Estimates for ideal, clean interfaces

[estimated r2SCAN+rVV10] hafnium carbide (100) (Fm-3m)/copper(111) (Fm-3m) stack: interfacial work of separation = 2.36 J m⁻²
[estimated r2SCAN+rVV10] Pt5Se4(001) (P21/c)/scandium monosilicide (010) (Cmcm) stack: interfacial work of separation = 2.31 J m⁻²
[estimated r2SCAN+rVV10] Li2CeP2(10-11) (P-3m1)/SrCuAs(11-20) (P63/mmc) stack: interfacial work of separation = 1.3 J m⁻²
[estimated r2SCAN+rVV10] gadolinium orthogallate (100) (Pnma)/strontium cyanamide (01-12) (R-3m) stack: interfacial work of separation = 1.65 J m⁻²
[estimated r2SCAN+rVV10] FeCo(110) (Pm-3m)/YNi2(100) (Fd-3m) stack: interfacial work of separation = 3.68 J m⁻²
[estimated r2SCAN+rVV10] copper(100) (Fm-3m)/Cu3Al(001) (Pmmn) stack: interfacial work of separation = 3.27 J m⁻²
[estimated r2SCAN+rVV10] VRh3(100) (Pm-3m)/LaNi2(110) (Fd-3m) stack: interfacial work of separation = 3.88 J m⁻²
[estimated r2SCAN+rVV10] Co2AlSi2(11-20) (P-3m1)/boron arsenide (110) (F-43m) stack (remark: this method failed a lab check: work of separation): interfacial work of separation = 2.14 J m⁻²